A fitted model's guesses for real and hypothetical materials (not simulated directly)

[ML-DFT (r2SCAN)] BaZnCaS3 (#63): sound velocity vT (shear mode) = 2.62 km/s
[ML-DFT (r2SCAN)] Y4SnTe3 (#139): sound velocity vT (shear mode) = 2.45 km/s
[ML-DFT (r2SCAN)] HfPtGe2 (#63): sound velocity vT (shear mode) = 1.88 km/s
[ML-DFT (r2SCAN)] LaAuIn3 (#139): sound velocity vT (shear mode) = 1.90 km/s
[ML-DFT (r2SCAN)] Ca2Pd5Ga2 (#123): sound velocity vT (shear mode) = 2.17 km/s
[ML-DFT (r2SCAN)] Ga4PdZrAl2 (#166): sound velocity vT (shear mode) = 2.72 km/s
[ML-r²SCAN+rVV10] SiH4FMgNa3O7P2 (#11): sound velocity vT (shear mode) = 3.25 km/s
[ML-DFT (r2SCAN)] LaY2Sc3Te2As3Rh (#2): sound velocity vT (shear mode) = 2.67 km/s
[ML-r²SCAN+rVV10] TlVTe3 (#62): sound velocity vT (shear mode) = 1.26 km/s
[ML-DFT (r2SCAN)] Y2SnBiAs (P63mc): sound velocity vT (shear mode) = 2.29 km/s
[ML-DFT (r2SCAN)] YbAg2 (#191): sound velocity vT (shear mode) = 1.53 km/s
[ML-DFT (r2SCAN)] TlCu2Se2 (I4/mmm): sound velocity vT (shear mode) = 1.47 km/s